Estimates, from a fitted model

ML-estimated band gap E_g [eV]
Cd2GdInSe5 | 1.86
CdS0.8Te0.2 | 1.86
Rb3B6H12BrS4 | 5.24
LaK3Cs2Cl8 | 6.77
HgRbAsSe3 | 1.83
Sn2SrSe3 | 1.09
Cr1.5Fe0.5TeO6 | 2.26
HgK2Se2 | 2.38
BeY2CaO5 | 5.84
Mg2Ge0.71Si0.29 [Fm-3m] | 0.71
KSbAs2S6 | 2.08
CsCI3 | 2.24
W0.25S0.75O2 | 3.22
InCoS3 | 1.25
Ba0.1Sr0.9TaO2N | 2.14
SrTmCuTe2.1O0.9 | 1.70